formula	symmetry	theory	interband ε2 (1.5 eV)
CaPdPb2	Cmcm	ML-DFT-r2SCAN	25
YPdSb	Pnma	ML-r2SCAN+rVV10	17